Machine-learning estimates for materials that may not exist (not simulated directly):

The (10-12) facet of NaLiCr2S4 (P63/mmc) was studied in ML-r²SCAN, where its E_surf equals 0.76 J m⁻².
Within ML-r²SCAN, B10O9N4 (P-62m) (remark: without LO-TO splitting) is found to have a top zone-centre optical mode of 1639 cm^-1.